formula & space group & system & method & remark & (+/0) thermodynamic transition level above the valence band edge [eV] \\
\hline
silver gallium oxide (AgGaO$_{2}$) & #166 & Si on the Ga site & ML-DFT-HSE06 & further charges may be stable & 1.99 \\
zinc oxide (ZnO) & #216 & N on the O site & ML-DFT-HSE06 & further charges may be stable & 0.45 \\
Fe$_{2}$Mn$_{5}$Hf$_{2}$Si$_{6}$Ge$_{3}$N$_{21}$ & #4 & N-site vacancy & ML-DFT-HSE06 & further charges may be stable & 1.39 \\
strontium zinc bismuth phosphide Sr₂ZnBiP & P2₁/m & Hᵢ center & ML-r2SCAN+rVV10 with HSE06 band edges & further charges may be stable & 0.11 \\
ordered CaGe$_{0.5}$Sn$_{0.5}$P$_{2}$ & #82 & antisite Ca on the Ge sublattice & ML-r2SCAN with HSE06 band edges & further charges may be stable & 0.45 \\
potassium tellurite (K$_{2}$TeO$_{3}$) & #147 & interstitial H atom & ML-r2SCAN with HSE06 band edges & further charges may be stable & 3.00 \\
AlGaMgS$_{4}$ & #125 & F on the S site & ML-r2SCAN with HSE06 band edges & further charges may be stable & 2.50 \\
K$_{3}$Ge(OH)S$_{3}$·H$_{2}$O & #2 & Co on the Ge site & ML-DFT-HSE06 & further charges may be stable & 0.27 \\
HfZnO$_{3}$ & #161 & Sb on the Hf site & ML-DD-RSH-CAM & further charges may be stable & 5.16 \\
ordered MgSn$_{0.5}$Si$_{0.5}$P$_{2}$ & #82 & Sb on the Sn site & ML-DD-RSH-CAM & further charges may be stable & 1.94 \\
silver thiophosphate (Ag$_{3}$PS$_{4}$) & #31 & Tb on the Ag site & ML-r2SCAN with HSE06 band edges & further charges may be stable; 4f levels left out & 1.44 \\
ordered Sr$_{0.2}$Ca$_{0.8}$O & #12 & Co on the Ca site & ML-r2SCAN with HSE06 band edges & further charges may be stable & 1.71 \\